tetragonal ZrNi9Al2 [P4/mmm, #123] by ML-r²SCAN → interband ε2 (0.5 eV) 38